However they are worded, all statements below give machine-learned estimates of the named method's results, not calculations or measurements. Some random noise has been added.

For an interstitial nitrogen atom at the buried interface of Sr (fcc)-covered Si(111) (remark: an idealized interface), the solute segregation energy (energy with the dopant at its preferred interface site less that with it in the semiconductor) at the ML-estimated DFT-r2SCAN level of theory is -2.4 eV.
If you need the dopant segregation energy for substitutional boron at the interface of SiGe(001) with an overlayer of Tm (remark: an idealized interface), ML-estimated DFT-r2SCAN gives -0.9 eV.
For reference, the ML-estimated DFT-r2SCAN interfacial segregation energy (energy at the preferred interface site, taking the semiconductor interior as zero) for the Zr_i defect at the buried interface of Pb-covered Si(110) (remark: an idealized interface) is -2.1 eV.
For the segregation energy per dopant atom of the Hf_i defect at the buried interface of a-Sc0.8Y0.2O1.5-covered Si(001) (remark: an idealized interface; a learned potential made the glass), ML-estimated DFT-r2SCAN yields -2.5 eV.
For a system consisting of niobium at an interstitial site at the interface that Si(111) forms with La (remark: an idealized interface), the ML-estimated DFT-r2SCAN solute segregation energy (energy with the dopant at its preferred interface site less that with it in the semiconductor) is -2.0 eV.
Q: What is the ML-estimated DFT-r2SCAN segregation energy (dopant energy at the best interface site minus that inside the semiconductor) for an extra copper atom between lattice sites placed at the W-on-Si(111) interface (remark: an idealized interface)? A: -1.2 eV.
Note that the ML-estimated DFT-r2SCAN interfacial segregation energy for an interface between Nb2Se and Si(001) containing a single oxygen interstitial (remark: an idealized interface) is about -1.4 eV.
Our ML-estimated DFT-r2SCAN estimate of the bulk-to-interface segregation energy for the palladium interstitial at the junction of a-Dy2O3 and SiGe(001) (remark: an idealized interface; a learned potential made the glass) is -0.89 eV.
Next is the zinc-on-Ge substitution at the interface between CoSi and Ge(111) (remark: an idealized interface), where ML-estimated DFT-r2SCAN puts the segregation energy per dopant atom at -0.3 eV.
Next is zinc at an interstitial site at the interface of SiGe(110) with an overlayer of HfN (rock salt) (remark: an idealized interface), where ML-estimated DFT-r2SCAN puts the interface segregation energy at about -2.09 eV.
As for zinc at a site normally held by Ge placed at the Ca5Si3-on-Ge(111) interface (remark: an idealized interface), the segregation energy (energy change on moving the dopant from inside the semiconductor to its most stable interface site) with ML-estimated DFT-r2SCAN comes out at -0.40 eV.
Modelling selenium on the Si sublattice placed at the NbC-on-Si(001) interface (remark: an idealized interface) with ML-estimated DFT-r2SCAN, one finds that the bulk-to-interface transfer energy (dopant energy at the best interface site minus that in the semiconductor) is about -1.9 eV.
In the ML-estimated DFT-r2SCAN description of antimony on the Si sublattice at the boundary between Si(111) and a film of Ni2B (remark: an idealized interface), the dopant segregation energy (best interface site relative to the semiconductor interior, negative if the interface is preferred) is -0.5 eV.
Result for substitutional aluminum on the Si site at the interface that Si(110) forms with LaIr2 (remark: an idealized interface), ML-estimated DFT-r2SCAN level, solute segregation energy (energy with the dopant at its preferred interface site less that with it in the semiconductor): -1.8 eV.
This section concerns the YS (relaxed from COD 1539528)/Si(111) heterointerface hosting the P_Si substitutional defect (remark: an idealized interface), whose best-site segregation energy in ML-estimated DFT-r2SCAN is about -1.00 eV.
